Estimates, from a fitted model

# ML-estimated atomic volume [Å³/atom]; ML-estimated highest Raman-active frequency [cm^-1]; ML-estimated bulk modulus [GPa]; ML-estimated room-temperature thermal conductivity [W/(m K)]; ML-estimated Debye temperature θ_D [K]
PtCF4: 14.67 1380 15.7 1.9 163
monoclinic Mn3Y2Sb4O12 (C2/m): 15.23 709 66 1.9 324
GdAl4: 19.62 359 78 21 378
Au9Al2: 16.49 208 145 35 147
Na3VW3O12: 13.32 1000 62 1.7 323
Dy3Co29Ge4O10: 11.67 518 173 3.7 378
BaRhSn3: 25.7 191 62 17 216
CdAs2O4: 15.30 783 41.2 1.8 255